Estimated by a model fitted to DFT

[ML-estimated HSE06] wurtzite GaN, single C interstitial adjacent to one N atom in an interstitial position (remark: shallow levels aren't counted): +2/+1 thermodynamic level (from VBM) = 0.74 eV
[ML-predicted HSE06] 4H-SiC, silver at a silicon site paired with an O_i interstitial: stabilization energy of the pair in Ag_Si(-2) + O_i(0) → Ag_Si–O_i(-2) = 0.74 eV
[ML-predicted HSE06] alpha-quartz SiO2, B_Si substitution next to a C_i interstitial: binding energy of the complex formed via B_Si(-1) + C_i(+2) → B_Si–C_i(+1) = 4.92 eV
[surrogate HSE06] baddeleyite-type HfO2, single Li atom replacing Hf immediately neighbouring substitutional S on the O site (remark: shallow levels aren't counted): -1/-3 thermodynamic level below the CBM = 2.65 eV